Estimates for ideal, clean interfaces

Q: What does estimated r2SCAN+rVV10 give for Immm Na2PtO2(001) on Amm2 BaTiO3(010)?
A: The W_sep is 0.7 J/m2.